Calculated results with some random noise added

Calculations on a nearest-neighbor pair of a N_i interstitial and an extra, interstitial H atom in wurtzite AlN with approximate HSE06 yield a binding energy (positive if they attract) (Fermi level at mid-gap) of 2.64 eV.
With approximate HSE06, we obtain for Si at a site normally held by Ge in the first coordination shell of interstitial F in germanium a binding energy when E_F lies at mid-gap of 0.67 eV.
Calculations on one Zr atom in place of a host Hf atom next to Nb on the Hf sublattice in monoclinic HfO2 with approximate HSE06 yield an energy lowering upon pairing, Nb_Hf(0) + Zr_Hf(0) → Nb_Hf–Zr_Hf(0) of -0.38 eV.
With approximate HSE06, we obtain for a single Ga vacancy as a nearest neighbour of a single S atom replacing N in wurtzite GaN (remark: S_N–v_Ga can rearrange into a lower defect) a binding energy (positive if they attract) (S_N(+1) + v_Ga(-1) → S_N–v_Ga(0)) of 2.12 eV.
With approximate HSE06, we obtain for B on Si's site next to N on O's site in orthorhombic Si2N2O a charge-conserving binding energy for B_Si(0) + N_O(0) → B_Si–N_O(0) of 1.3 eV.
With approximate HSE06, we obtain for a nearest-neighbor pair of carbon at a silicon site and an aluminum atom occupying a silicon site in 3C-SiC (remark: Al_Si(0) may not be converged) a pair binding energy at total charge 0 of 0.07 eV.
With approximate HSE06, we obtain for the Sr_Zr-H_i complex in monoclinic ZrO2 (remark: the host may rearrange around Sr_Zr–H_i(+1); the host may rearrange around Sr_Zr(0)) a binding energy (positive if they attract) (Sr_Zr(0) + H_i(+1) → Sr_Zr–H_i(+1)) of 0.29 eV.
With approximate HSE06, we obtain for interstitial C next to interstitial H in diamond a complex binding energy for total charge 0 of 4.02 eV.
With approximate HSE06, we obtain for a nearest-neighbor pair of a V_Mg vacancy and the magnesium vacancy in B1 MgO (remark: the host may rearrange around v_Mg–v_Mg(+1); a lower state of v_Mg–v_Mg(+1) may be missing) a binding energy when E_F lies at the valence band's top of 1.09 eV.
Calculations on a complex of Ta at a site normally held by W and the Cl_S substitutional defect at nearest-neighbour separation in bulk 2H-WS2 with approximate HSE06 yield a binding energy for Cl_S(+1) + Ta_W(-1) → Cl_S–Ta_W(0) of 0.71 eV.
With approximate HSE06, we obtain for a Hf atom occupying a Ga site beside Hf replacing a Ga atom in monoclinic Ga2O3 a binding energy (positive if they attract) (Fermi level at the host's own trapped hole's level) of -0.32 eV.
Calculations on Al on Si's site next to Sn on Si's site in α-quartz SiO2 (P3221) with approximate HSE06 (remark: some electrons of Al_Si–Sn_Si(-2) may be the host's own) yield a complex binding energy, Al_Si(-1) + Sn_Si(-1) → Al_Si–Sn_Si(-2) of -1.04 eV.
Calculations on N substituting for O next to N in place of one O atom in crystalline InGaZnO4, with Ga and Zn ordered in rows with approximate HSE06 yield a binding energy of the neutral pair of -0.52 eV.
With approximate HSE06, we obtain for Al on Sc's site next to Mg on Sc's site in bixbyite Sc2O3 a binding energy (positive if they attract) (between neutral defects) of 0.07 eV.
Calculations on C occupying one Al site immediately neighbouring C occupying one Al site in α-Al2O3 with approximate HSE06 yield a Fermi-level-dependent binding energy at the valence band's top of 0.06 eV.
With approximate HSE06, we obtain for the O vacancy beside substitutional N on the O sublattice in rutile GeO2 (remark: N_O–v_O(+4) may not be converged; N_O(+5) can rearrange into a lower defect; N_O(+5) may not be converged; the host may rearrange around N_O(+5)) a binding energy at E_F = the valence band's top of -1.38 eV.